Predictions of a model fitted to DFT for materials that may not exist.

Calculations on the (211) surface of strontium cobalt vanadate (No. 142) (from the bulk band edges) with ML-r²SCAN+U yield a VBM depth below vacuum of 6.83 eV. With ML-HSE06 + spin-orbit coupling, we obtain for the Hg0.3125Zn0.6875S0.125Se0.875/Ga0.3125Al0.6875As heterojunction, pseudomorphic on InP(001) (remark: this method failed a lab check) a barrier height for electrons going from Hg0.3125Zn0.6875S0.125Se0.875 to Al0.6875Ga0.3125As of 0.80 eV. Calculations on an ErPt2 contact to ZnO(000-1) with ML-DFT-r2SCAN yield an interfacial energy of -1.92 J/m². Calculations on Ge in dilute solid solution in gold (No. 225) with ML-DFT-r2SCAN yield an impurity solution energy relative to its pure element of 0.65 eV. Calculations on Ca2DyO3 (No. 71) with ML-DFT-PBEsol yield an electron-phonon resistivity at 300 K of 17.6 μΩ-cm. Calculations on Sc2Nb2C3 (No. 12) with ML-DFT-PBEsol yield a shear modulus G of 123 GPa. Calculations on cubic Li2Te(111) on rhombohedral InBO3(10-11) with ML-r²SCAN+rVV10 with HSE06 band edges yield a barrier height for holes going from Li2Te to InBO3 of 2.85 eV. Calculations on Mg3Al2SiAg2O9 (No. 11) with ML-DFT-r2SCAN yield a clamped-ion permittivity ε_∞ computed with the r2SCAN functional of 3.63. Calculations on SrCrRhP2 (No. 119) with ML-DFT-r2SCAN yield a Drude plasma frequency of 2.80 eV. Calculations on the Ba0.5Sr0.5Hf0.25Sn0.75O3/Ag0.5Na0.5TaO3 heterojunction, pseudomorphic on KTaO3(001) with an ML model of a dielectric-dependent hybrid + spin-orbit coupling (remark: this method failed a lab check) yield a barrier height for holes going from Ba0.5Sr0.5Hf0.25Sn0.75O3 to Na0.5Ag0.5TaO3 of -0.94 eV. Calculations on the (100) surface of TlTm3V4O16 (No. 115) with ML-DFT-r2SCAN (remark: 4f levels left out) yield a VBM depth below vacuum of 7.66 eV. With ML-DFT-HSE06, we obtain for the (110) surface of Mn3InO6 (No. 206) (from the bulk band edges) a VBM depth below vacuum of 6.32 eV.